Predictions of a model fitted to DFT for known or invented materials (not first-principles results).

ML-r2SCAN+rVV10 run on hexagonal La(0001) on top of tetragonal MnGa(001), coincidence cell 4 finished: V_CPD = -1.0 eV